# Values estimated by a neural network (not calculations)

ML-r²SCAN run on Pr3Si2O7Cl3 (space group P21) finished: electronic permittivity by r2SCAN = 3.55